Machine-learning estimates (not simulated directly).

When Mo$_{2}$Cr$_{3}$RaP$_{4}$O$_{22}$ (C2/c) is calculated with ML-r2SCAN+U, the ω$_{max}$ is 1192 cm^-1.
We ran ML-r2SCAN on Nb$_{2}$CN (P6$_{3}$mc) and found that its ω$_{max}$ is 709 cm^-1.
When NaYSe$_{2}$ (P3m1) is calculated with ML-r2SCAN+rVV10, the ω$_{max}$ is 249 cm^-1.
When Ga$_{2}$Mg$_{2}$BaN$_{4}$ (Cm) is calculated with ML-r2SCAN, the ω$_{max}$ is 707 cm^-1.
When Ga$_{12}$Bi$_{2}$Sr$_{6}$O$_{27}$ (R3) is calculated with ML-r2SCAN+rVV10, the ω$_{max}$ is 812 cm^-1.
We ran ML-r2SCAN on PdSmKO$_{3}$ (C2/m) and found that its ω$_{max}$ is 719 cm^-1.
When Zn$_{3}$Al$_{3}$Sc$_{3}$La$_{2}$ (C222$_{1}$) is calculated with ML-r2SCAN, the ω$_{max}$ is 299 cm^-1.
When ScO$_{2}$H (P2$_{1}$) is calculated with ML-r2SCAN, the ω$_{max}$ is 3417 cm^-1.
When BiCo$_{4}$Sb$_{3}$S$_{4}$O$_{24}$ (Pmn2$_{1}$) is calculated with ML-r2SCAN+U, the ω$_{max}$ is 1212 cm^-1.
We ran ML-r2SCAN+rVV10 on NiPS$_{3}$ (R-3) and found that its ω$_{max}$ is 598 cm^-1.
When Ba3Mg2Cu2P4 (P-3m1) is calculated with ML-r2SCAN+rVV10, the ω$_{max}$ is 358 cm^-1.
When CoNi$_{4}$P (P4/mcc) is calculated with ML-r2SCAN, the ω$_{max}$ is 404 cm^-1.
We ran ML-r2SCAN on Ga$_{3}$LiP$_{2}$Se$_{2}$ (P-4m2) and found that its ω$_{max}$ is 431 cm^-1.
When Rb$_{2}$O (P4$_{2}$/mnm) is calculated with ML-r2SCAN, the ω$_{max}$ is 342 cm^-1.
When AlGaZnS$_{4}$ (P2) is calculated with ML-r2SCAN, the ω$_{max}$ is 483 cm^-1.
When BaCu(PdO₃)F₂ (P6₃/m) is calculated with ML-r2SCAN, the ω$_{max}$ is 705 cm^-1.
We ran ML-r2SCAN on Ag3As11 (Cm) and found that its ω$_{max}$ is 265 cm^-1.
When Zn2SnSiN4 (I-4) is calculated with ML-r2SCAN, the ω$_{max}$ is 879 cm^-1.
We ran ML-r2SCAN on Li2Nb2TeS3 (P3m1) and found that its ω$_{max}$ is 428 cm^-1.
We ran ML-r2SCAN+U on Ga3InO6 (Pc) and found that its ω$_{max}$ is 768 cm^-1.
We ran ML-r2SCAN on Ga$_{2}$GeSe$_{4}$ (P-3m1) and found that its ω$_{max}$ is 285 cm^-1.
We ran ML-r2SCAN+rVV10 on InF$_{3}$ (C2/m) and found that its ω$_{max}$ is 622 cm^-1.
When CrWTa$_{2}$C$_{3}$ (Cm) is calculated with ML-r2SCAN, the ω$_{max}$ is 774 cm^-1.
We ran ML-r2SCAN+rVV10 on In$_{2}$AgAsSe$_{2}$ (I-4m2) and found that its ω$_{max}$ is 237 cm^-1.
We ran ML-r2SCAN+U on MnTaV2O6 (P1) and found that its ω$_{max}$ is 739 cm^-1.
When CoAcRbO$_{4}$ (P2$_{1}$/m) is calculated with ML-r2SCAN, the ω$_{max}$ is 758 cm^-1.
We ran ML-r2SCAN+rVV10 on MgInBSe4 (I-4) and found that its ω$_{max}$ is 586 cm^-1.
We ran ML-r2SCAN on TiCdSi$_{2}$O$_{7}$ (Cmcm) and found that its ω$_{max}$ is 1212 cm^-1.
When Au$_{2}$As$_{3}$Sn$_{2}$ (C2/m) is calculated with ML-r2SCAN, the ω$_{max}$ is 217 cm^-1.
When Zn$_{2}$Li$_{2}$O$_{3}$ (P4$_{3}$2$_{1}$2) is calculated with ML-r2SCAN, the ω$_{max}$ is 689 cm^-1.
When FeScSr$_{2}$O$_{5}$ (Cmc2$_{1}$) is calculated with ML-r2SCAN+U, the ω$_{max}$ is 683 cm^-1.
We ran ML-r2SCAN+rVV10 on C$_{14}$H$_{18}$F$_{2}$N$_{6}$O$_{6}$ (P-1) and found that its ω$_{max}$ is 3459 cm^-1.